Compound & Space group & Case & Theory & Remark & Result \\
\hline
NbNaO$_3$ & No. 227 & - & ML-HSE06 & - & predicted band gap 3.89 eV \\
Sr$_3$SeO$_6$(010) slab & No. 14 & from the bulk band edges & ML-r2SCAN & - & ionization energy 6.24 eV \\
Ag(111) on Zr-ended CaZrO3(010) (orthorhombic perovskite structure) & - & - & ML-r²SCAN+rVV10 with HSE06 band edges & - & electron barrier 2.34 eV \\
Mo$_5$Ta$_6$Zn(010) slab & No. 65 & - & ML-BEEF-vdW, on RPBE's structures & - & adsorption energy of S by BEEF-vdW -3.15 eV \\
Ag2BeGeS4 & Pc & Be on Ge's site, in the growth that favours it most & ML-r²SCAN with HSE06 band edges & further charges may be stable & formation energy with Fermi level in mid gap 0.94 eV \\
Zn$_3$Li$_5$GeF$_{18}$ & No. 2 & - & ML-r2SCAN & - & predicted band gap 0.04 eV \\
ordered K$_{1.5}$Li$_{0.5}$NpSe$_3$ & No. 1 & - & ML-r²SCAN+rVV10 & - & hole mass 9.5 m_e \\
Hf$_2$La$_2$O$_7$ & No. 227 & - & ML-r²SCAN+rVV10 & - & predicted band gap 4.78 eV \\
V4Zn15As2S10O20 & P-62m & Zn vacancy & ML-r²SCAN+rVV10 with HSE06 band edges & further charges may be stable & transition level above valence band (0/-1) 0.72 eV \\
La$_8$AcB$_3$O$_{26}$ & No. 15 & - & ML-r²SCAN+rVV10 & - & hole mass 6.9 m_e \\
In$_5$Mn$_2$Th$_4$(001) slab & No. 10 & - & ML-r2SCAN & - & surface energy 1.07 J/m2 \\
a-H$_{42}$C$_{40}$Si$_{18}$ (2.209 g/cc) & - & - & ML-r²SCAN+rVV10 & a learned potential made the glass & Young's modulus 154 GPa \\
SiTiCu4 & Cmmm & - & ML-r2SCAN & - & plasma frequency 3.74 eV \\
Mg3Au2Bi2 & Cmmm & (041) surface & ML-r²SCAN+rVV10 & - & surface energy 0.67 J/m2 \\
InAlP2 & P-4m2 & neutral P vacancy, P-rich & ML-r2SCAN & - & defect formation energy 3.73 eV \\
CaMn2I6 & R-3m & - & ML-r²SCAN+U+rVV10 & - & hole mass 1.59 m_e \\
AlGe$_2$ & No. 225 & - & ML-r2SCAN & - & phonon-limited resistivity at 300 K 20.4 μΩ cm \\
Nb$_3$In/ZnSe(110) & - & - & ML-r2SCAN & - & interface energy 0.60 J/m² \\
RhPtPd$_6$Y$_8$(201) slab & No. 6 & - & ML-RPBE & - & adsorption energy of OH by RPBE -1.79 eV \\
Mn7Zn3Ga2NiO20 & P21/m & - & ML-r²SCAN+U & without LO-TO splitting & top optical phonon 720 cm-1 \\
rhombohedral LaAlO$_3$(01$\bar{1}$2) deposited on CoAsS(010) & - & - & ML-r²SCAN+rVV10 with HSE06 band edges & - & valence offset (film less substrate) -0.75 eV \\
Al6Zn4PdRu & I4 & (112) surface & ML-r2SCAN & - & work function 4.34 eV \\
1L MoSi$_2$N$_4$ supported on Bi(0001) & - & - & ML-r²SCAN+rVV10 with HSE06 band edges & this method failed a lab check & electron barrier 0.30 eV \\
In0.375Ga0.625N/AlN on ZnO(10−10) & - & - & ML-HSE06 + SOC & this method failed a lab check & electron barrier from the first layer into the second 1.72 eV \\